Estimates, from a fitted model

Table. ML-estimated volume per atom [Å³ per atom].
Cu2O4Se0.1S0.9, 12.55
Cl9 Ni2 Pr5, 26.5
O20 P4 Sr3 Te2, 13.59
C2 F12 Li1 Yb3, 12.75
Ag2 B2 F6 H6 I4 Si1, 19.04
C9.95Ru0.05Sc8, 12.18
Li3 P3 Rb2 Si1, 21.7
Br1 Co2 O4 Sb1 (#15), 14.73
CsFe2H2S2O10, 12.60
F10 Li1 Sm3, 12.62
Br3 Cl4 In1 W3, 27.5
Cu7 F4 Na2 O14 S4 (#2), 12.50
Cl1 Dy21 O34 Rb6, 15.94
Cs2 Se4 Sn1 Zn1, 34.2
TeH7C8N3Cl2, 12.93
Cl10 Co1 Er6 (#2), 26.0
B1 Nb4, 15.55
H3 Na2 O3 Rb1 (#11), 12.18
La3Al19Pd5, 18.32
Co2 O8 P2 Pb1, 12.35
F1 I5 K1 Nb4, 30.0
Ce2 Pt7 Si4, 17.18
Ru2 Sb1 Ta1 (#225), 15.64
B8 Ni1 O16 Tb2, 9.11
Al4 Er1, 19.21
Cu2 H7 O9 P1 Pb1, 9.67
BaCo1.4Ru4.6O11, 11.41
Ge1 Na2 Ni1 O4, 12.97
Al2 Ca1 S1, 20.9
K3FeS3, 27.6
As2 O7 Te1 (#2), 13.39
F2 O2 Rb1 Sb1, 16.27